Surrogate-model predictions

Task: estimate the ML-r2SCAN+rVV10 result for Pd3Te2(110) (Cmcm) on a Hf2Si(101) (I4/mcm) substrate.
Answer: ideal work of separation 3.6 J/m²

Task: estimate the ML-r2SCAN+rVV10 result for Nb2C(100) (Pnma) on a NaYS2(10-14) (R-3m) substrate (remark: this method failed a lab check: work of separation).
Answer: ideal work of separation 1.3 J/m²

Task: estimate the ML-r2SCAN+rVV10 result for Nb3Sn(100) (Pm-3n) on a ScB12(100) (Fm-3m) substrate.
Answer: ideal work of separation 5 J/m²

Task: estimate the ML-r2SCAN+rVV10 result for NbRu(111) (P4/mmm) on a ZnS(100) (F-43m) substrate (remark: this method failed a lab check: work of separation).
Answer: ideal work of separation 2.5 J/m²

Task: estimate the ML-r2SCAN+rVV10 result for Ni(100) (Fm-3m) on a Pt5Se4(001) (P2_1/c) substrate.
Answer: ideal work of separation 2.4 J/m²

Q: What does ML-r2SCAN+rVV10 give for PbSe(100) (Fm-3m) on a Ge2Sb2Te5(0001) (P-3m1) substrate?
A: The ideal work of separation is 0.3 J/m².

Task: estimate the ML-r2SCAN+rVV10 result for IrO2(100) (P4_2/mnm) on a Pt5Se4(001) (P2_1/c) substrate.
Answer: ideal work of separation 1.5 J/m²

Task: estimate the ML-r2SCAN+rVV10 result for ErAs(100) (Fm-3m) on a CaZrO3(010) (Pnma) substrate (remark: this method failed a lab check: work of separation).
Answer: ideal work of separation 1.8 J/m²

Task: estimate the ML-r2SCAN+rVV10 result for I222 Ag2BaSnS4(001) on F-43m CuI(110).
Answer: ideal work of separation 0.4 J/m²

Task: estimate the ML-r2SCAN+rVV10 result for Sb(0001) (R-3m) on a Ta5N6(0001) (P6_3/mcm) substrate.
Answer: ideal work of separation 1.8 J/m²

Task: estimate the ML-r2SCAN+rVV10 result for a film of Cd(0001) on Ta-terminated tungsten carbide-structured TaN(0001) (remark: this method has passed no lab check, and failed one on pairs that react).
Answer: ideal work of separation 3.1 J/m²

Q: What does ML-r2SCAN+rVV10 give for Im-3m Li(110) on Pnma Nb2C(100)?
A: The ideal work of separation is 2.2 J/m².

Task: estimate the ML-r2SCAN+rVV10 result for Co(10-10) (P6_3/mmc) on a Ba2Bi2O5(100) (P2_1/c) substrate (remark: this method failed a lab check: work of separation).
Answer: ideal work of separation 1.4 J/m²

Task: estimate the ML-r2SCAN+rVV10 result for ThNi2(10-10) (P6/mmm) on a Ho(10-10) (P6_3/mmc) substrate.
Answer: ideal work of separation 4 J/m²

Task: estimate the ML-r2SCAN+rVV10 result for ThSe(100) (Fm-3m) on a FeNi3(111) (Pm-3m) substrate.
Answer: ideal work of separation 2.8 J/m²

Task: estimate the ML-r2SCAN+rVV10 result for NbGa3(001) (I4/mmm) on a Cu2ZnSiTe4(001) (I-42m) substrate (remark: this method failed a lab check: work of separation).
Answer: ideal work of separation 1.3 J/m²

Task: estimate the ML-r2SCAN+rVV10 result for TaN(10-11) (P-6m2) on a Mo2N(100) (I4_1/amd) substrate.
Answer: ideal work of separation 4 J/m²

Q: What does ML-r2SCAN+rVV10 give for Fm-3m TiC(100) on Fd-3m Fe3O4(100)?
A: The ideal work of separation is 3.6 J/m².

Q: What does ML-r2SCAN+rVV10 give for PdGe(011) (Pnma) on a Ca2AsI(0001) (R-3m) substrate (remark: this method failed a lab check: work of separation)?
A: The ideal work of separation is 0.3 J/m².

Task: estimate the ML-r2SCAN+rVV10 result for CaO2H2(0001) (P-3m1) on a GaN(10-10) (P6_3mc) substrate.
Answer: ideal work of separation 1 J/m²

Q: What does ML-r2SCAN+rVV10 give for Im-3m Fe(111) on Fm-3m CaS(100) (remark: this method failed a lab check: work of separation)?
A: The ideal work of separation is 0.8 J/m².

Q: What does ML-r2SCAN+rVV10 give for ThTe(110) (Pm-3m) on an YP(100) (Fm-3m) substrate?
A: The ideal work of separation is 1.1 J/m².

Task: estimate the ML-r2SCAN+rVV10 result for a film of CuAu(101) on Nb2O5(111) (remark: this method failed a lab check: a work of adhesion's change between two substrates).
Answer: ideal work of separation 0.7 J/m²

Task: estimate the ML-r2SCAN+rVV10 result for Zr3O(0001) (R-3c) on a Rh2P(111) (Fm-3m) substrate.
Answer: ideal work of separation 4.1 J/m²

Q: What does ML-r2SCAN+rVV10 give for Ba2ZnAs2(010) (Ibam) on a SnSe(010) (Cmcm) substrate?
A: The ideal work of separation is 0.6 J/m².

Task: estimate the ML-r2SCAN+rVV10 result for WB2(10-12) (P6_3/mmc) on a TiC(100) (Fm-3m) substrate.
Answer: ideal work of separation 2.5 J/m²

Task: estimate the ML-r2SCAN+rVV10 result for Pd3Sn(100) (Pm-3m) on a CoGe2(111) (Cmce) substrate.
Answer: ideal work of separation 3.5 J/m²

Task: estimate the ML-r2SCAN+rVV10 result for Nb2GaC(0001) (P6_3/mmc) on an AlNbO4(001) (C2/m) substrate (remark: this method failed a lab check: work of separation).
Answer: ideal work of separation 2 J/m²

Task: estimate the ML-r2SCAN+rVV10 result for PdCu3(111) (Pm-3m) on a Co2FeAl(111) (Fm-3m) substrate.
Answer: ideal work of separation 3.2 J/m²

Task: estimate the ML-r2SCAN+rVV10 result for Re(0001) on HfO2(001) (tetragonal zirconia structure) (remark: this method failed a lab check: a work of adhesion's change between two substrates).
Answer: ideal work of separation 1.8 J/m²

Task: estimate the ML-r2SCAN+rVV10 result for TiSb2(112) (I4/mcm) on a ZnS(110) (F-43m) substrate (remark: this method failed a lab check: work of separation).
Answer: ideal work of separation 1 J/m²

Task: estimate the ML-r2SCAN+rVV10 result for Ti2AlN(0001) (P6_3/mmc) on a PtIn2(110) (Fm-3m) substrate.
Answer: ideal work of separation 3.5 J/m²